Machine-learning estimates, not calculations

Crystal  Space group  System  Method  Remark  Result
alpha-quartz SiO2  -  interstitial Fe atom directly beside the Na interstitial  surrogate HSE06  -  binding energy (positive if they attract) (Fe_i(0) + Na_i(-1) → Fe_i–Na_i(-1)) 0.88 eV
Al2O3  -  C_int(+2), θ-phase  ML-predicted r2SCAN  -  diffusion barrier 1.37 eV
Cu2O  Pn-3m  Fe at an interstitial site next to one Br atom in place of a host O atom  ML-HSE06  -  binding energy (positive if they attract) (Br_O(0) + Fe_i(+1) → Br_O–Fe_i(+1)) 0.66 eV
cubic BN  -  nearest-neighbor pair of Ti replacing a B atom and Na replacing a B atom  ML-predicted HSE06  -  binding energy at E_F = mid-gap 1.98 eV
monoclinic HfO2  -  complex of a silicon atom occupying a hafnium site and a Li_i interstitial  surrogate HSE06  -  stabilization energy of the pair in Si_Hf(0) + Li_i(+1) → Si_Hf–Li_i(+1) 0.9 eV
m-ZrO2  -  Y on Zr's site next to a vacancy of Zr  ML-predicted HSE06  shallow levels aren't counted  thermodynamic -1/-3 level above the valence band 2.14 eV
cubic Y2O3  Ia-3  F_i defect as a nearest neighbour of the N_O substitutional defect  estimated HSE06  -  binding energy (positive if they attract) (N_O(+4) + F_i(0) → N_O–F_i(+4)) 1.69 eV
zinc-blende SiGe  F-43m  N on the Si site next to an extra, interstitial Si atom, an ordered alloy  ML-estimated HSE06  -  binding energy of the pair in charge state +1 2.55 eV